Neural-network predictions for possibly hypothetical materials (not calculations):

WO3N2H4 [P3_221, No. 154]
functional: ML-r2SCAN+U+rVV10
Debye temperature: 341 K

Ti4Ge6C4N6O5 [P2, No. 3], 300 K
functional: ML-r2SCAN
median lifetime (heat carriers): 18.5 ps

HfTi2ZrB8 [P6/mmm]
functional: ML-r2SCAN
elastic constant (C11): 622 GPa

Ga2NP [P-4m2, No. 115], (112)-oriented surface
functional: ML-r2SCAN
estimated gap at face: 0.98 eV

PtCoO2(01-12) (R-3m) with a MoP(10-11) (P-6m2) overlayer
functional: ML-r2SCAN+rVV10
contact potential: -0.74 eV

Ti3Ni6B2P4 [I-4m2, No. 119]
functional: ML-r2SCAN
reflectance (550 nm): 51.1 %

La3Zn8In [R3m, No. 160]
functional: ML-r2SCAN
mean interband ε2 from 800 to 2500 nm: 69.6

MoB2S4 [P-3m1, No. 164]
functional: ML-r2SCAN+rVV10
distance to the next conduction band of its spin: 0.07 eV

CdCuNi2Se4 [C2, No. 5]
functional: ML-r2SCAN+rVV10
size of the spin polarisation at Fermi level: 1.9 %

RuPt3 [P6_3/mmc, No. 194]
functional: ML-r2SCAN
density: 18.9 g/cm³

C2H3CuN4 [P2_1/c, No. 14]
functional: ML-r2SCAN + SOC
r2SCAN gap with the coupling: 2.61 eV

amorphous Si64Y36 oxynitride with 50% N
functional: ML-r2SCAN+rVV10
remark: a learned potential made the glass
mean coordination of the cations: 4.86